Throughout this document, values are a machine-learned model's estimates of what the named functional would produce, not calculations or measurements. Some random noise has been added.

Checked the ML-predicted DFT-HSE06 binding energy (positive if they attract) (between neutral defects) for a boron–molybdenum defect pair (B_i–Mo_i) in diamond-cubic germanium and got about 1.8 eV.
If ML-predicted DFT-HSE06 is used for the chromium–fluorine complex (Cr_i–F_Si) in silicon, the resulting binding energy (positive if they attract) (between neutral defects) is about 1.9 eV.
What does ML-predicted DFT-HSE06 give for the association energy for neutral pair from neutral constituents (> 0 is attractive) of vanadium at a substitutional site neighboring nickel at an interstitial site in Si-I? 2.65 eV.
Based on ML-predicted DFT-HSE06, the pairing energy (> 0 is attractive) for neutral defects for the copper-selenium pair (Cu_Ge–Se_Si) in zinc blende Si0.5Ge0.5 (ordered alloy structure) is estimated at 2.2 eV.
ML-predicted DFT-HSE06 predicts the pair binding energy (neutral defects, energy released on pairing) for Cr on Ge's site next to P on Ge's site in zinc-blende SiGe (F-43m, an ordered alloy) to be about 1.3 eV.
